Compound & Symmetry & Method & Result \\
\hline
CsBiBr4 & C2/c & ML-HSE06 & predicted least direct gap 4.02 eV \\
K2 Mo4 O10 Pd1 & No. 8 & ML-r2SCAN+U & net moment 0.001 μB/atom \\